Estimated by a model fitted to DFT

Diffusion of the Ti_Si-V_Si complex in SiC (#216) (3C, q=+4) was studied in surrogate r2SCAN, where its migration barrier equals 5.1 eV. Within estimated HSE06, an Oᵢ-Zr_Al pair in wurtzite AlN (#186) is found to have an association energy (Zr_Al¹⁺ + Oᵢ⁰ -> (Zr_Al-Oᵢ)¹⁺, > 0 is attractive) of 0.61 eV. Within ML-estimated HSE06, a Liᵢ-Hf_Al pair in sapphire (Al₂O₃) is found to have an association energy (Fermi level in the middle of the gap, > 0 is attractive) of -0.34 eV. A Feᵢ-Clᵢ pair in diamond cubic Si (#227) was studied in ML-predicted HSE06 (remark: shallow levels aren't counted), where its (1+/2+) double donor level above the valence band equals 0.14 eV. Ba on Zr's site next to Sn on Zr's site in monoclinic ZrO2 (P21/c) was studied in ML-predicted HSE06, where its association energy (Fermi level in the middle of the gap, > 0 is attractive) equals 0.38 eV. Within estimated HSE06, a Sn_Zn-Re_In pair in InGaZnO₄ (#10) (compositionally ordered alloy) (remark: shallow levels aren't counted) is found to have a (4+/5+) transition level above the valence band of 1.19 eV. Within ML-predicted HSE06, an Oᵢ-As_Hf pair in m-HfO₂ (remark: shallow levels aren't counted) is found to have a (5-/3-) transition level above the valence band of 5.32 eV. A Zn_Ga-Mo_Ga pair in beta-Ga₂O₃ (#12) was studied in ML-estimated HSE06 (remark: shallow levels aren't counted), where its (1-/0) acceptor level above the valence band equals 3.6 eV. Within estimated HSE06, the vanadium interstitial next to F replacing O in wurtzite ZnO is found to have an association energy (Fermi level at the conduction band minimum, > 0 is attractive) of -0.35 eV. A Te_Ge-As_Ge pair in diamond-cubic Ge was studied in surrogate HSE06, where its association energy (Fermi level in the middle of the gap, > 0 is attractive) equals -0.46 eV. Vanadium migration by the interstitial mechanism in SiO2 (P3221) (α-quartz, charge +3) was studied in estimated r2SCAN, where its migration barrier equals 0.65 eV. Within surrogate HSE06, a W_Ga-B_Ga pair in hexagonal GaN is found to have an association energy (Fermi level at the conduction band minimum, > 0 is attractive) of 0.27 eV. Bi migration by the vacancy mechanism in NiSi2 (Fm-3m) (fluorite-type, on Ni's site, paired with a vacancy of Ni) was studied in ML-predicted r2SCAN, where its migration barrier equals 3.6 eV. Within ML-estimated HSE06, a C_O-As_Ge pair in rutile GeO₂ (remark: shallow levels aren't counted) is found to have a (0/1+) donor level below the conduction band of 1.98 eV. Within surrogate HSE06, a Liᵢ-Hᵢ pair in ordered Hf₀.₅Zr₀.₅O₂ (#7) (compositionally ordered alloy) is found to have an association energy (neutral defects, > 0 is attractive) of 2.93 eV. Sb on Sr's site next to a vacancy of Sr in tetragonal SrTiO3 (I4/mcm) was studied in estimated HSE06, where its association energy (Fermi level in the middle of the gap, > 0 is attractive) equals 0.41 eV. Within ML-predicted HSE06, migration of the Ta interstitial in MoS₂ (#194) (bulk 2H, q=+1) is found to have a migration barrier of 1.49 eV. Migration of the Cr interstitial in YOF (#166) (rhombohedral, q=+2) was studied in ML-HSE06, where its migration barrier equals 1.72 eV. Within ML-predicted HSE06, a Fᵢ-Na_Mg pair in rock-salt MgO is found to have an association energy (Na_Mg¹⁻ + Fᵢ¹⁻ -> (Na_Mg-Fᵢ)²⁻, > 0 is attractive) of -0.03 eV. Within ML-predicted HSE06, F on S's site next to F on S's site in zinc-blende ZnS (F-43m) (remark: shallow levels aren't counted) is found to have a (0/2+) transition level above the valence band of 2.14 eV. Within ML-HSE06, I on As's site next to Si on As's site in zinc-blende GaAs (F-43m) is found to have an association energy (I_As²⁺ + Si_As¹⁻ -> (I_As-Si_As)¹⁺, > 0 is attractive) of 0.53 eV. Within surrogate r2SCAN, migration of the Zn interstitial in Si₃N₄ (#176) (β-phase, q=0) is found to have a migration barrier of 0.14 eV. Within ML-predicted HSE06, migration of the Hf interstitial in YF₃ (#62) (orthorhombic, q=0) is found to have a migration barrier of 1.27 eV. Diffusion of the Se_O-V_O complex in Y₂O₃ (#206) (bixbyite, q=0) was studied in ML-estimated r2SCAN, where its migration barrier equals 2.96 eV.